1. LaScO<sub>3</sub> (space group P6<sub>3</sub>cm), Zr<sub>La</sub>: ML-DFT-HSE06 (remark: further charges may be stable) transition level ε(+/0) measured from the VBM 4.4 eV
2. amorphous Ni75B20Fe5: ML-DFT-r2SCAN (remark: a learned potential made the glass) formation energy relative to the pure elements 0.0 eV atom⁻¹
3. amorphous Fe60Co16B17Ge7: ML-DFT-r2SCAN (remark: a learned potential made the glass) mass density 7.6 g/cm^3
4. Al<sub>4</sub>B<sub>6</sub>As<sub>3</sub>P<sub>7</sub> (space group P1): ML-r2SCAN+rVV10 average LTC at 300 K excluding isotope scattering, from r2SCAN Boltzmann transport calculations 89 W m⁻¹ K⁻¹
5. Mg<sub>2</sub>GeSiN<sub>4</sub> (space group Pmc2<sub>1</sub>): ML-DFT-r2SCAN average LTC at 300 K excluding isotope scattering, from r2SCAN Boltzmann transport calculations 68 W m⁻¹ K⁻¹
6. ZrAu<sub>5</sub> (space group Cmmm): ML-DFT-r2SCAN E<sub>form</sub> -0.3 eV atom⁻¹
7. Zn<sub>3</sub>PtO<sub>5</sub> (space group P-43m): ML-DFT-r2SCAN ε<sub>∞</sub> (r2SCAN) 5.4
8. Fe(110)/monolayer h-BN contact: ML-r2SCAN+rVV10 rigid work of separation 1.2 J/m^2
9. CsCuPu2Pd2O12 (space group Cm): ML-DFT-r2SCAN predicted E<sub>gap</sub> 0.4 eV
10. ZnCu5SnAu3SeS6 (space group P21/c): ML-DFT-r2SCAN shear modulus 18 GPa
11. GdNbO<sub>4</sub>(110)/SrTiO<sub>3</sub>(110) heterostructure, fit 2: ML-r2SCAN+rVV10 with HSE06 band edges (remark: 4f levels left out) barrier height for holes going from GdNbO<sub>4</sub> to SrTiO<sub>3</sub> -0.3 eV
12. Cu(110)/monolayer phosphorene contact: ML-r2SCAN+rVV10 with HSE06 band edges (remark: this method failed a lab check) electron injection barrier 0.4 eV
13. NaAgH<sub>6</sub>C<sub>4</sub>N<sub>8</sub> (space group P2<sub>1</sub>/c): ML-DFT-HSE06 predicted E<sub>gap</sub> 5.0 eV
14. PdCo<sub>4</sub>Al<sub>6</sub> (space group C2): ML-DFT-r2SCAN E<sub>form</sub> -0.5 eV atom⁻¹
15. NbVSb4 (space group Cm): ML-DFT-r2SCAN resistivity ρ at 300 K 86 uOhm cm
16. amorphous Mg<sub>0.53</sub>Si<sub>0.47</sub>O<sub>0.388</sub>N<sub>0.721</sub>: ML-r2SCAN with HSE06's shift (remark: a learned potential made the glass; this method failed a lab check) predicted E<sub>g</sub> (Tauc) 4.3 eV
17. BeThF6 (space group Fm-3m): ML-DFT-r2SCAN CBM effective mass 12 m₀
18. Pd(111) slab: ML-DFT-r2SCAN electron work function 5.2 eV
19. HfScSb<sub>2</sub> (space group P4mm): ML-r2SCAN+D4 bulk elastic modulus 84 GPa
20. amorphous Si<sub>7</sub>Sb<sub>41</sub>Se<sub>52</sub> (at.%): ML-r2SCAN+D3 (remark: a learned potential made the glass) predicted bandgap without tail states 1.4 eV
21. K<sub>2</sub>Pd<sub>3</sub>Se<sub>4</sub> (space group Fddd), V<sub>K</sub>: ML-DFT-HSE06 (remark: further charges may be stable) transition level ε(0/-) measured from the VBM 0.1 eV
22. MoNbRh(021) slab (space group Cmcm): ML-DFT-r2SCAN electron work function 4.0 eV
23. CPt<sub>4</sub>Ag(131) slab (space group Cmmm): an ML model of the study of adsorption in HSE06+D4 (starting from r2SCAN+rVV10's structures) energy of adsorption of sulfur from D4-corrected HSE06 -2.0 eV
24. Pt<sub>6</sub>ZnAl (space group P4/mmm): ML-DFT-r2SCAN resistivity ρ at 300 K 18 uOhm cm